# Surrogate-model predictions for real and hypothetical materials (not calculations)

Within ML-DFT-r2SCAN, Sr<sub>2</sub>MgPt<sub>7</sub>P<sub>3</sub> (space group No. 8) is found to have a ρ of 12 g/cm³.
Within ML-DFT-r2SCAN, La2Pt2AgGa3 (space group Cmmm) is found to have a ρ of 10 g/cm³.
Na<sub>4</sub>Ga<sub>4</sub>SnGe<sub>3</sub> (space group No. 129) was studied in ML-r2SCAN+rVV10, where its ρ equals 4.5 g/cm³.
Within ML-DFT-r2SCAN, Sr2LaSnAs (space group P4/mmm) is found to have a ρ of 4.8 g/cm³.
Within ML-DFT-r2SCAN, orthorhombic Ca$_4$CoGaLa$_2$Si$_4$ (space group Fddd) is found to have a ρ of 3.8 g/cm³.
Within ML-r2SCAN+rVV10, Cs<sub>2</sub>Rb<sub>2</sub>ThSe<sub>2</sub>S<sub>2</sub> (space group No. 12) is found to have a ρ of 4.4 g/cm³.
Within ML-DFT-r2SCAN, In<sub>2</sub>F<sub>3</sub> (space group No. 10) is found to have a ρ of 5.3 g/cm³.
Hf4CuP (space group P4/mcc) was studied in ML-DFT-r2SCAN, where its ρ equals 12 g/cm³.
Within ML-r2SCAN+U+rVV10, Cr<sub>18</sub>Si<sub>5</sub>O<sub>33</sub>(SnH<sub>3</sub>)<sub>5</sub>(BO<sub>3</sub>) (space group No. 146) is found to have a ρ of 4.1 g/cm³.
NiGaGe<sub>2</sub> (space group No. 12) was studied in ML-DFT-r2SCAN, where its ρ equals 7.0 g/cm³.
Within ML-r2SCAN+rVV10, Zn2SnSb2S (space group P3m1) is found to have a ρ of 5.4 g/cm³.
Within ML-r2SCAN+rVV10, Ca22Y4Bi19As7 (space group I4mm) is found to have a ρ of 6.2 g/cm³.
Within ML-DFT-r2SCAN, Ca<sub>4</sub>CoRh (space group No. 1) is found to have a ρ of 3.1 g/cm³.
Within ML-r2SCANh, B<sub>7</sub>SbTe<sub>16</sub>O<sub>44</sub> (space group No. 1) is found to have a ρ of 5.1 g/cm³.
Within ML-DFT-r2SCAN, Bi3Tm2Cr6 (space group P42/m) is found to have a ρ of 9 g/cm³.
TlAg<sub>2</sub>CdF<sub>8</sub> (space group No. 10) was studied in ML-DFT-r2SCAN, where its ρ equals 6.3 g/cm³.